These calculated values have been blurred a little, so none is exact

At the approximate HSE06 level, a complex of substitutional Sc on the Si sublattice and an extra, interstitial H atom in 4H-SiC (P63mc) shows a defect-pair binding energy for Sc_Si(-1) + H_i(+1) → Sc_Si–H_i(0) of 2.09 eV.
According to approximate HSE06, a complex of a Mg_Al substitution and titanium on the aluminum site in alpha-Al2O3 (R-3c) has a binding energy of the neutral pair of 3.96 eV.
At the approximate HSE06 level, the N-on-O substitution directly beside a vacancy left by a missing O atom in bixbyite Sc2O3 shows a binding energy for all-neutral constituents of 2.84 eV.
At the approximate HSE06 level, the Si_B-H_i pair in cubic BN shows a binding energy (positive if they attract) (Si_B(+1) + H_i(+1) → Si_B–H_i(+2)) of -0.93 eV.